crystal, symmetry, system, method, formation energy of a close antisite pair [eV]
YZr2Cu6, "P6/mmm, No. 191", "(Y_Cu + Cu_Y) defect complex, charge: 0", ML-r2SCAN meta-GGA, 2.25
LaAuGe3, I4mm, "Au and Ge on each other's sites, charge: 0", ML-r2SCAN meta-GGA, 0.29
Ti2Ni3Zn, "P63/mmc, No. 194", "(Zn_Ti + Ti_Zn) defect complex, charge: 0", ML-r2SCAN meta-GGA, 0.65
Sr7Sb4IrAu4, F-43m, "Ir and Sr on each other's sites, charge: 0", ML-r2SCAN meta-GGA, 3.57
LaSc2Co, P4/mmm, "Co and La on each other's sites, charge: 0", ML-r2SCAN meta-GGA, 2.46
Y4Pd3Ga, "Pmm2, No. 25", "(Ga_Pd + Pd_Ga) defect complex, charge: 0", ML-r2SCAN meta-GGA, 0.34
Ca2MgWN4, "Pmn21, No. 31", "(Mg_W + W_Mg) defect complex, charge: 0", ML-r2SCAN meta-GGA, 3.71
O5ZnSe, "P4/mmm, No. 123", "(O_Zn + Zn_O) defect complex, charge: 0", ML-r2SCAN meta-GGA, 3.36
ThAgIn, "P63/mmc, No. 194", "(Ag_In + In_Ag) defect complex, charge: 0", ML-r2SCAN meta-GGA, 0.17
Ba2BiFeS5, "Pnma, No. 62", "(Ba_Bi + Bi_Ba) defect complex, charge: 0", ML-r2SCAN+rVV10, 1.41
La3MoO7, P212121, "La and Mo on each other's sites, charge: 0", ML-r2SCAN+U, 2.59
Pt2P2Se6, "R-3, No. 148", "(P_Se + Se_P) defect complex, charge: 0", ML-r2SCAN+rVV10, 2.15